Estimates for ideal, clean interfaces

formula & functional & work of separation [J m-2] \\
\hline
TiN(100) with a Cu₃Au(100) overlayer & ML-predicted r2SCAN+rVV10 & 2 \\
YB₁₂(111) with an Ir(100) overlayer & ML-predicted r2SCAN+rVV10 & 5.8 \\
cubic C(110) with an AgInSe₂(110) overlayer & ML-predicted r2SCAN+rVV10 & 1.5 \\
InGaN₂(010) [wurtzite (10-10)] with a trigonal SiO₂(101̄0) overlayer & ML-predicted r2SCAN+rVV10 & 3 \\